Properties predicted by machine learning for real and hypothetical materials

Within ML-r2SCAN+rVV10 with HSE06 band edges, ML MoSe₂ supported on AuIn₂(111) (remark: this method failed a lab check) is found to have an electron barrier of 0.61 eV.
Within ML-r2SCAN+rVV10 with HSE06 band edges, ML BiOI supported on NbN(100) (remark: this method failed a lab check) is found to have an electron barrier of -0.77 eV.
Within ML-r2SCAN+rVV10 with HSE06 band edges, ML GaTe supported on As(011̄2) (remark: this method failed a lab check) is found to have an electron barrier of 0.82 eV.
Within ML-r2SCAN+rVV10 with HSE06 band edges, ML InSe supported on Ag(111) (remark: this method failed a lab check) is found to have an electron barrier of 0.14 eV.